Machine-learning estimates, not calculations

Formula  Case  Theory  Pair binding energy (Ge_C^+1 + C_i^+2 + h⁺ ⇌ (Ge_C-C_i)^+4, positive if bound) [eV]
4H-SiC  C_i-Ge_C  ML-predicted HSE06  1.01